According to ML-r2SCAN meta-GGA, a crystalline Cr/a-HfSiO4 gate stack (remark: a learned potential made the glass) has an unrelaxed Wad of 2.23 J m-2.

According to ML-r2SCAN meta-GGA, a Si3Rh/a-HfO2 gate stack (remark: a learned potential made the glass) has an unrelaxed Wad of 1.97 J m-2.

According to ML-r2SCAN meta-GGA, crystalline WZrC2 on amorphous HfO2 (remark: a learned potential made the glass) has an unrelaxed Wad of 1.85 J m-2.

According to ML-r2SCAN meta-GGA, a Rh3Fe/a-HfO2 gate stack (remark: a learned potential made the glass) has an unrelaxed Wad of 1.76 J m-2.

At the ML-r2SCAN meta-GGA level, an Y3Rh/a-HfO2 gate stack (remark: a learned potential made the glass) shows an unrelaxed Wad of 3.47 J m-2.

At the ML-r2SCAN meta-GGA level, a Ca3Zr/a-HfSiO4 gate stack (remark: a learned potential made the glass) shows an unrelaxed Wad of 2.91 J m-2.

According to ML-r2SCAN meta-GGA, RhCa on amorphous SiO2 (remark: a learned potential made the glass) has an unrelaxed Wad of 1.95 J m-2.

According to ML-r2SCAN meta-GGA, a crystalline Nb3Pt/a-HfO2 gate stack (remark: a learned potential made the glass) has an unrelaxed Wad of 3.28 J m-2.

At the ML-r2SCAN meta-GGA level, a PdNb/a-ZrO2 gate stack, interfacial oxygen 2 nm⁻² (remark: a learned potential made the glass) shows an unrelaxed Wad of 3.23 J m-2.

At the ML-r2SCAN meta-GGA level, crystalline Ta3HfN4 on amorphous HfO2 (remark: a learned potential made the glass) shows an unrelaxed Wad of 1.23 J m-2.

At the ML-r2SCAN meta-GGA level, a Co3Zn/a-Al2O3 gate stack (remark: a learned potential made the glass) shows an unrelaxed Wad of 1.14 J m-2.

According to ML-r2SCAN meta-GGA, crystalline Ru3Al on amorphous HfO2 (remark: a learned potential made the glass) has an unrelaxed Wad of 1.83 J m-2.

At the ML-r2SCAN meta-GGA level, an In3Nb/a-ZrO2 gate stack (remark: a learned potential made the glass) shows an unrelaxed Wad of 0.61 J m-2.

According to ML-r2SCAN meta-GGA, a NbTc/a-Al2O3 gate stack, interfacial oxygen 2 nm⁻² (remark: a learned potential made the glass) has an unrelaxed Wad of 2.47 J m-2.

At the ML-r2SCAN meta-GGA level, an In3Co/a-HfO2 gate stack (remark: a learned potential made the glass) shows an unrelaxed Wad of 0.47 J m-2.

At the ML-r2SCAN meta-GGA level, a Ta3Ag/a-HfSiO4 gate stack (remark: a learned potential made the glass) shows an unrelaxed Wad of 1.13 J m-2.

At the ML-r2SCAN meta-GGA level, a Zr3Ti/a-HfO2 gate stack (remark: a learned potential made the glass) shows an unrelaxed Wad of 3.86 J m-2.

According to ML-r2SCAN meta-GGA, AlMo on amorphous SiO2 (remark: a learned potential made the glass) has an unrelaxed Wad of 0.75 J m-2.

At the ML-r2SCAN meta-GGA level, a Ta3Pt/a-Al2O3 gate stack, interfacial oxygen 4.5 nm⁻² (remark: a learned potential made the glass) shows an unrelaxed Wad of 2.63 J m-2.

According to ML-r2SCAN meta-GGA, a PtTi/a-SiO2 gate stack (remark: a learned potential made the glass) has an unrelaxed Wad of 1.97 J m-2.

According to ML-r2SCAN meta-GGA, a largely disordered CaRu/a-HfO2 gate stack (remark: a learned potential made the glass) has an unrelaxed Wad of 3.63 J m-2.

At the ML-r2SCAN meta-GGA level, a crystalline Rh3Mg/a-Al2O3 gate stack, interfacial oxygen 7 nm⁻² (remark: a learned potential made the glass) shows an unrelaxed Wad of 2.82 J m-2.

At the ML-r2SCAN meta-GGA level, W on amorphous ZrO2 with 2 O/nm² between them (remark: a learned potential made the glass) shows an unrelaxed Wad of 3.38 J m-2.

According to ML-r2SCAN meta-GGA, a Ta3Tl/a-ZrO2 gate stack (remark: a learned potential made the glass) has an unrelaxed Wad of 1.52 J m-2.

According to ML-r2SCAN meta-GGA, a W3Bi/a-SiO2 gate stack (remark: a learned potential made the glass) has an unrelaxed Wad of 0.13 J m-2.

According to ML-r2SCAN meta-GGA, a PdZr/a-Al2O3 gate stack, interfacial oxygen 2 nm⁻² (remark: a learned potential made the glass) has an unrelaxed Wad of 3.07 J m-2.

According to ML-r2SCAN meta-GGA, Au3Ti on amorphous Al2O3 with 2 O/nm² between them (remark: a learned potential made the glass) has an unrelaxed Wad of 2.15 J m-2.

According to ML-r2SCAN meta-GGA, a Ta3Y/a-ZrO2 gate stack (remark: a learned potential made the glass) has an unrelaxed Wad of 3.78 J m-2.

According to ML-r2SCAN meta-GGA, a Pd3Be/a-ZrO2 gate stack (remark: a learned potential made the glass) has an unrelaxed Wad of 1.60 J m-2.

At the ML-r2SCAN meta-GGA level, a RhSc/a-HfO2 gate stack, interfacial oxygen 4.5 nm⁻² (remark: a learned potential made the glass) shows an unrelaxed Wad of 4.15 J m-2.

According to ML-r2SCAN meta-GGA, a Cu3Sc/a-HfO2 gate stack (remark: a learned potential made the glass) has an unrelaxed Wad of 2.98 J m-2.